Ta(110)–GaN(112̄0) (wurtzite structure) interface; ML-r²SCAN+rVV10 with HSE06 band edges; electron barrier 0.89 eV
In(101)–LaInO₃(001) (orthorhombic perovskite structure) interface; ML-r²SCAN+rVV10 with HSE06 band edges; electron barrier 1.37 eV
Ni(001)–Sr₂TiO₄(001) (K2NiF4 structure) interface; ML-r²SCAN+rVV10 with HSE06 band edges; electron barrier 0.56 eV
Na(110) on SrO(110) (rock salt structure); ML-r²SCAN+rVV10 with HSE06 band edges; electron barrier 0.98 eV
In(101)–KCl(001) (rock salt structure) interface; ML-r²SCAN+rVV10 with HSE06 band edges; electron barrier 2.68 eV
Ir(111) on Mg-ended KMgF3(001) (cubic perovskite structure); ML-r²SCAN+rVV10 with HSE06 band edges; electron barrier 5.43 eV
La(111)–KBr(110) (rock salt structure) interface; ML-r²SCAN+rVV10 with HSE06 band edges; electron barrier 1.07 eV
Co(0001) on ZnF2(100) (rutile structure); ML-r²SCAN+rVV10 with HSE06 band edges; electron barrier 1.90 eV
Hf(0001)–TiO₂(110) (rutile structure) interface; ML-r²SCAN+rVV10 with HSE06 band edges; electron barrier 0.25 eV
Al(111)–Nb₂O₅(111) (B-type pentoxide structure) interface; ML-r²SCAN+rVV10 with HSE06 band edges; electron barrier 0.34 eV
TiAl(101)–LaGaO₃(120) (orthorhombic perovskite structure) interface; ML-r²SCAN+rVV10 with HSE06 band edges; electron barrier 1.69 eV
Au(001) on BaSO4(100) (baryte structure); ML-r²SCAN+rVV10 with HSE06 band edges; electron barrier 3.92 eV
Ir(111)–YOF(0001) (rhombohedral oxyfluoride structure) interface; ML-r²SCAN+rVV10 with HSE06 band edges; electron barrier 4.00 eV
Ni(001) on Na2O(110) (antifluorite structure); ML-r²SCAN+rVV10 with HSE06 band edges; electron barrier 0.70 eV
La(111)–Al₂O₃(011̄2) (corundum structure) interface; ML-r²SCAN+rVV10 with HSE06 band edges; electron barrier 3.12 eV
Os(0001)–AlF₃(011̄2) (rhombohedral trifluoride structure) interface; ML-r²SCAN+rVV10 with HSE06 band edges; electron barrier 2.42 eV
Ag(111)–BaF₂(111) (fluorite structure) interface; ML-r²SCAN+rVV10 with HSE06 band edges; electron barrier 3.62 eV
Pd(001)–Li₂CO₃(001) (zabuyelite structure) interface; ML-r²SCAN+rVV10 with HSE06 band edges; electron barrier 4.31 eV
AgMg(110) on GaN(11−20) (wurtzite structure); ML-r²SCAN+rVV10 with HSE06 band edges; electron barrier 1.30 eV
RuAl(110) on LiGaO2(010) (β-NaFeO2 structure); ML-r²SCAN+rVV10 with HSE06 band edges; electron barrier 1.39 eV
CuPd(110) on LaInO3(010) (orthorhombic perovskite structure); ML-r²SCAN+rVV10 with HSE06 band edges; electron barrier 2.35 eV
Os(0001)–MgWO₄(1̄11) (wolframite structure) interface; ML-r²SCAN+rVV10 with HSE06 band edges; electron barrier 1.14 eV
Pt₃Sn(111)–LaInO₃(001) (orthorhombic perovskite structure) interface; ML-r²SCAN+rVV10 with HSE06 band edges; electron barrier 2.09 eV
Rh(111)–LaOBr(001) (matlockite structure) interface; ML-r²SCAN+rVV10 with HSE06 band edges; electron barrier 1.69 eV
Cu(001) on YTaO4(010) (M′-fergusonite structure); ML-r²SCAN+rVV10 with HSE06 band edges; electron barrier 1.03 eV
Au(001) on SnO(001) (litharge structure); ML-r²SCAN+rVV10 with HSE06 band edges; electron barrier -0.26 eV
Co(0001)–Cu₂O(111) (cuprite structure) interface; ML-r²SCAN+rVV10 with HSE06 band edges; electron barrier 0.94 eV
CoAl(110)–TiO₂(100) (rutile structure) interface; ML-r²SCAN+rVV10 with HSE06 band edges; electron barrier 0.34 eV
Pd(111) on HfO2(−111) (baddeleyite structure); ML-r²SCAN+rVV10 with HSE06 band edges; electron barrier 2.62 eV
Ba(110)–LaAlO₃(112̄0) (rhombohedral perovskite structure) interface; ML-r²SCAN+rVV10 with HSE06 band edges; electron barrier 0.69 eV
Ca(001)–MgO(001) (rock salt structure) interface; ML-r²SCAN+rVV10 with HSE06 band edges; electron barrier 2.00 eV
Ag(111)–MgF₂(110) (rutile structure) interface; ML-r²SCAN+rVV10 with HSE06 band edges; electron barrier 2.78 eV